Surrogate-model predictions

ML-predicted HSE06 predicts that a Na atom occupying a Ga site next to an extra, interstitial Ga atom in wurtzite GaN has a binding energy of the neutral pair of 7.15 eV.